Approximate values: calculated results with some random noise added.

Checked the approximate r²SCAN migration barrier within the (0 0 1) plane for migration of the Cl interstitial in tetragonal SnO (+1 charge state) and got about 1.0 eV.
Turning to gallium replacing germanium or silicon at the interface between the Ge layer and the Si₀.₂₅Ge₀.₇₅(001) substrate (1.59×10¹⁴/cm²) (remark: the alloy is an ordered stand-in), the approximate r²SCAN dopant segregation energy (interface minus Ge bulk) amounts to 0.02 eV.
The short answer is that the approximate HSE charge-state transition level (0/−) under the CBM for B on Si's site in Si2N2O (Cmc21) is 5.63 eV.
In this work, the binding energy Eb for Fermi level in the middle of the gap (isolated defects minus complex) for a complex of a Ge substitutional and O in an interstitial position (Ge_Si–Oᵢ) in diamond cubic Si at the approximate HSE level is about -0.13 eV.
Approximate HSE puts the ΔE_seg (Si₀.₅Ge₀.₅ bulk → interface) for an interstitial copper impurity at the film-substrate interface of Si₀.₅Ge₀.₅ on Si(110) (1.19×10¹⁴/cm²) (remark: the alloy is an ordered stand-in) at -0.15 eV.
